Learned estimates of DFT results (not calculations)

Task: estimate the ML-r2SCAN result for HfCo5Cu5Sn (P4/mmm, tetragonal).
Answer: minimum plasma energy ħω_p 2.56 eV

Task: estimate the ML-r2SCAN result for MnNiPt3 (Cmcm, orthorhombic).
Answer: minimum plasma energy ħω_p 3.11 eV